| Formula | Symmetry | System | Theory | Remark | Result |
|---|---|---|---|---|---|
| NdCo2Ge2 | I4/mmm, #139 | - | ML-r²SCAN | - | formation energy per atom -0.54 eV/atom |
| MnCoTeSe | F222 | - | ML-r²SCAN+rVV10 | - | formation energy per atom -0.37 eV/atom |
| Cr (110) in contact with Zr-terminated SrZrO$_{3}$ (010) | - | - | ML-r²SCAN+rVV10 with HSE06 band edges | - | n-type barrier height 1.39 eV |
| Ga$_{5}$Rh$_{2}$Sr | #71 | - | ML-r²SCAN | - | ω$_{p}$ 4.71 eV |
| MnCrO4 | P21/c | - | ML-HSE06, on the structure from r²SCAN+U | - | clamped-ion dielectric permittivity ε(∞) 5.67 |
| interface of InAlAs (In content 25%) with InAlP (In content 18.75%) on a (001) Ge substrate | - | - | ML-HSE06 + spin-orbit coupling | this method failed a lab check | CBO (In$_{0.1875}$Al$_{0.8125}$P relative to In$_{0.25}$Al$_{0.75}$As) -0.38 eV |
| Zn$_{2}$As$_{2}$O$_{7}$ | #15 | Cr on the Zn site | ML-DD-RSH-CAM | further charges may be stable | (0/-) acceptor level above the valence band 5.69 eV |
| Tc$_{2}$VLi | #225 | - | ML-r²SCAN | - | bulk resistivity at room temperature 19.7 μΩ-cm |
| hexagonal Mg (10$\bar{1}$0)/orthorhombic KAuO$_{2}$ (010) stack | - | - | ML-r²SCAN+rVV10 | this method failed a lab check | ideal work of separation (W$_{sep}$) 0.31 J m-2 |
| cubic LaMg (100)/tetragonal Ba$_{4}$Sb$_{2}$O (001) | - | - | ML-r²SCAN+rVV10 with HSE06 band edges | this method failed a lab check | n-type barrier height -0.16 eV |
| HgCu$_{2}$GeS$_{4}$ | #31 | Al on the Ge site, Δμ at the growth limit of lowest defect ΔH$_{f}$ | ML-r²SCAN with HSE06 band edges | further charges may be stable | defect formation energy with E$_{F}$ halfway between the VBM and CBM 0.44 eV |
| glassy Ta$_{0.67}$Zr$_{0.24}$Al$_{0.09}$O$_{2.29}$ | - | - | ML-r²SCAN+rVV10 | a learned potential made the glass | E$_{form}$ -3.18 eV/atom |
| melt-quenched amorphous Co$_{79}$Y$_{14}$Zr$_{7}$ | - | - | ML-r²SCAN | a learned potential made the glass; the modulus is about 15% above a fully relaxed glass's | Young's modulus 107 GPa |
| Pt-Be-Ag compound Pt$_5$Be$_4$Ag | P4/mmm, no. 123 | (001) surface plane | ML-r²SCAN | - | workfunction 3.95 eV |
| Ti2Mn2AlRu2W | Pm-3m | (110) surface | ML-r²SCAN | - | workfunction 4.56 eV |
| ZnIr$_{2}$Ni$_{8}$ | #12 | - | ML-r²SCAN | - | ω$_{p}$ 3.64 eV |
| WSnSrO$_{6}$(0001) surface | #163 | - | ML-r²SCAN | - | ionization potential 5.17 eV |
| CuAl$_{6}$ZrGe$_{4}$O$_{18}$ | #146 | for T = 300 K | ML-r²SCAN | - | k$_{L}$ (no isotope scattering) 7.4 W/mK |
| Tl$_{3}$GeTe$_{3}$ | #2 | for T = 300 K | ML-r²SCAN+rVV10 | - | k$_{L}$ (no isotope scattering) 0.279 W/mK |
| glassy Al$_{0.78}$Ta$_{0.13}$Te$_{0.09}$O$_{1.675}$ | - | - | ML-r²SCAN+rVV10 | a learned potential made the glass | Young's modulus 137 GPa |
| cubic ScSe (100)/cubic RaF$_{2}$ (110) stack | - | - | ML-r²SCAN+rVV10 | this method failed a lab check | ideal work of separation (W$_{sep}$) 0.60 J m-2 |
| YNb2C3 | P-3m1 | - | ML-r²SCAN | - | mean linear CTE at 300 K 7.1 10⁻⁶/K |
| NbWMnPt | Pmmm | - | ML-r²SCAN | - | ω$_{p}$ 4.84 eV |
| glassy H$_{10}$O$_{9}$Si$_{81}$ (2.380 g/cc) | - | - | ML-r²SCAN+rVV10 | a learned potential made the glass | Young's modulus 108 GPa |
| amorphous Sc58As34La8 oxide | - | - | an ML model of a learned potential | - | ρ 4.17 g/cm^3 |
| glassy SiCaYO$_{x}$N$_{y}$ (Si:Ca:Y = 75:13:12, O:N = 67:33) | - | - | ML-r²SCAN+rVV10 | a learned potential made the glass | E$_{form}$ -2.46 eV/atom |
| In0.625Al0.375As0.4375Sb0.5625/In0.625Al0.375As on GaSb(110) | - | - | ML-HSE06 + spin-orbit coupling | this method failed a lab check | CBO (In$_{0.625}$Al$_{0.375}$As relative to In$_{0.625}$Al$_{0.375}$As$_{0.4375}$Sb$_{0.5625}$) -0.50 eV |
| SnZn2BO6 | P-1 | at 300 K | ML-r²SCAN | - | k$_{L}$ (no isotope scattering) 4.5 W/mK |
| Tb2Ti2O5S2 | I4/mmm | Be on Tb's site | ML-DD-RSH-CAM | further charges may be stable; 4f levels left out | (0/-) acceptor level above the valence band 0.31 eV |
| KIrS$_{2}$O$_{8}$ | #11 | - | ML-r²SCAN | - | predicted electronic band gap 2.50 eV |
| W$_{2}$Ba$_{3}$O$_{9}$(11$\bar{2}$) surface | #15 | from the bulk band edges | ML-r²SCAN | - | ionization potential 6.48 eV |
| interface of In$_{0.125}$Al$_{0.25}$Ga$_{0.625}$As with Zn$_{0.3125}$Cd$_{0.375}$Mg$_{0.3125}$S$_{0.6875}$Se$_{0.3125}$ on a (001) InP substrate | - | - | ML-HSE06 + spin-orbit coupling | this method failed a lab check | VBO (In$_{0.125}$Al$_{0.25}$Ga$_{0.625}$As relative to Zn$_{0.3125}$Cd$_{0.375}$Mg$_{0.3125}$S$_{0.6875}$Se$_{0.3125}$) 1.37 eV |